A fitted model's guesses for materials that may not exist.

Ag2MnSiTe2Se2 in C2, (20-1) surface
functional: ML-r2SCAN
surface formation energy: 0.32 J m-2